Rough figures, taken from calculations and perturbed at random

- monoclinic hafnium(IV) oxide (space group P2$_1$/c, monoclinic), Sc$_\text{Hf}$–Sc$_\text{Hf}$ complex: approximate HSE06 (remark: the host may rearrange around Sc_Hf–Sc_Hf(+1)) (+1/0) CTL above the VBM 0.46 eV
- monoclinic ZrO2 (space group P21/c), vacancy of O next to a vacancy of Zr: approximate HSE06 (remark: the host may rearrange around v_O–v_Zr(+1); the host may rearrange around v_O–v_Zr(0)) (+1/0) CTL above the VBM 1.84 eV